Surrogate-model predictions

sapphire (Al₂O₃), complex formed by gallium at the aluminum position and lithium at an interstitial site; ML-estimated HSE06 (remark: shallow levels aren't counted); transition level ε(+/-) measured from the VBM 6.64 eV
o-HfO₂ [#29], complex formed by tungsten at the hafnium position and nickel at an interstitial site; ML-estimated HSE06; pair binding energy for (W_Hf–Niᵢ)⁰ formed from W_Hf⁰ + Niᵢ⁰ (positive = bound) 0.62 eV